Neural-network predictions for known or invented materials (not simulated directly).

trigonal SnSe2(0001) on a cuprite Cu2O(110) substrate, lattice match 2 was studied in ML-r2SCAN+rVV10 (remark: this method failed a lab check), where its interface separation energy equals 0.87 J m-2.

Within ML-r2SCAN+rVV10, monoclinic HfO2(10-1) on a monoclinic MgMoO4(010) substrate (remark: this method failed a lab check) is found to have an interface separation energy of 1.18 J m-2.

Within ML-r2SCAN+rVV10, bcc Ta(110) on a tetragonal Mo5Si3(110) substrate (remark: this method failed a lab check) is found to have an interface separation energy of 5.01 J m-2.

tetragonal CuMnAs(001) on a cubic RbBr(110) substrate was studied in ML-r2SCAN+rVV10 (remark: this method failed a lab check), where its interface separation energy equals 0.47 J m-2.

Within ML-r2SCAN+rVV10, monoclinic Y2SiO5(11-1) on a cubic Li2Se(110) substrate (remark: this method failed a lab check) is found to have an interface separation energy of 1.08 J m-2.

cubic GaAs(100) on a cubic RbMnF3(100) substrate was studied in ML-r2SCAN+rVV10 (remark: this method failed a lab check), where its interface separation energy equals 0.84 J m-2.

Within ML-r2SCAN+rVV10, cubic MgS(100) on a tetragonal BiOF(001) substrate (remark: this method failed a lab check) is found to have an interface separation energy of 0.74 J m-2.

hexagonal Zr(0001) on an orthorhombic AgCuS(010) substrate was studied in ML-r2SCAN+rVV10 (remark: this method failed a lab check), where its interface separation energy equals 3.13 J m-2.

P42/nmc HfO2(001) on F-43m GaAs(100) was studied in ML-r2SCAN+rVV10 (remark: this method failed a lab check), where its interface separation energy equals 0.78 J m-2.

Within ML-r2SCAN+rVV10, P-421c Pd4Se(001) on I41md NbP(001) (remark: this method failed a lab check) is found to have an interface separation energy of 4.63 J m-2.

Im-3m Li(100) on Pnma CaZrO3(001), fit 2 was studied in ML-r2SCAN+rVV10 (remark: this method failed a lab check), where its interface separation energy equals 1.10 J m-2.

Within ML-r2SCAN+rVV10, tetragonal YSi2(001) on a cubic BaTe(100) substrate (remark: this method failed a lab check) is found to have an interface separation energy of 0.57 J m-2.

Within ML-r2SCAN+rVV10, bcc Ta(110) on a hexagonal CdSe(11-20) substrate (remark: this method failed a lab check) is found to have an interface separation energy of 2.21 J m-2.

Within ML-r2SCAN+rVV10, P63/mmc GaS(0001) on C2/c GdNbO4(010) (remark: this method failed a lab check) is found to have an interface separation energy of 0.32 J m-2.

Within ML-r2SCAN+rVV10, Fm-3m HoS(100) on Fd-3m LaMg2(100) (remark: this method failed a lab check) is found to have an interface separation energy of 1.18 J m-2.

cubic FeCo(110) on a rhombohedral Sb2Te3(0001) substrate was studied in ML-r2SCAN+rVV10 (remark: this method failed a lab check), where its interface separation energy equals 1.49 J m-2.

Within ML-r2SCAN+rVV10, P41212 SiO2(100) on P63/mmc MoTe2(0001) (remark: this method failed a lab check) is found to have an interface separation energy of 0.52 J m-2.

hexagonal Li3P(0001) on a cubic K2O(111) substrate was studied in ML-r2SCAN+rVV10 (remark: this method failed a lab check), where its interface separation energy equals 0.84 J m-2.

Within ML-r2SCAN+rVV10, rhombohedral Al2O3(0001) on a rhombohedral MgAl2Se4(0001) substrate, lattice match 2 (remark: this method failed a lab check) is found to have an interface separation energy of 0.38 J m-2.

Within ML-r2SCAN+rVV10, Fd-3m NdPt2(100) on P42/mnm SnO2(110) (remark: this method failed a lab check) is found to have an interface separation energy of 2.61 J m-2.

fcc Pt(111) on a tetragonal GeO2(101) substrate, lattice match 2 was studied in ML-r2SCAN+rVV10 (remark: this method failed a lab check), where its interface separation energy equals 1.63 J m-2.

TaN(10-10) (P-6m2) on an orthorhombic Na2PtO2(011) substrate was studied in ML-r2SCAN+rVV10 (remark: this method failed a lab check), where its interface separation energy equals 0.88 J m-2.

Within ML-r2SCAN+rVV10, C49 ZrSi2(001) on a tetragonal AgAlSe2(101) substrate (remark: this method failed a lab check) is found to have an interface separation energy of 1.07 J m-2.

B2 YAg(110) on a tetragonal Zr3GeO8(001) substrate was studied in ML-r2SCAN+rVV10 (remark: this method failed a lab check), where its interface separation energy equals 2.58 J m-2.

tetragonal BaMoO4(101) on an orthorhombic KCuO2(010) substrate, lattice match 2 was studied in ML-r2SCAN+rVV10 (remark: this method failed a lab check), where its interface separation energy equals 0.71 J m-2.

Within ML-r2SCAN+rVV10, Immm Na2PtO2(001) on I-42d AgKSe2(110) (remark: this method failed a lab check) is found to have an interface separation energy of 0.54 J m-2.

Within ML-r2SCAN+rVV10, rhombohedral KNdS2(10-14) on an orthorhombic LaYO3(100) substrate (remark: this method failed a lab check) is found to have an interface separation energy of 0.87 J m-2.

Within ML-r2SCAN+rVV10, tetragonal ZnGeP2(100) on a tetragonal FeNi(001) substrate (remark: this method failed a lab check) is found to have an interface separation energy of 3.12 J m-2.

Within ML-r2SCAN+rVV10, tetragonal LuVO4(100) on a SiO2(101) (P4_12_12) substrate (remark: this method failed a lab check) is found to have an interface separation energy of 2.13 J m-2.

Within ML-r2SCAN+rVV10, cubic ThN(100) on a cubic LaMg2(111) substrate (remark: this method failed a lab check) is found to have an interface separation energy of 1.67 J m-2.

P42/mnm MoO2(101) on Pm-3m SrMg(111) was studied in ML-r2SCAN+rVV10 (remark: this method failed a lab check), where its interface separation energy equals 2.24 J m-2.

Within ML-r2SCAN+rVV10, fluorite CaF2(110) on a tetragonal ZrO2(101) substrate (remark: this method failed a lab check) is found to have an interface separation energy of 1.08 J m-2.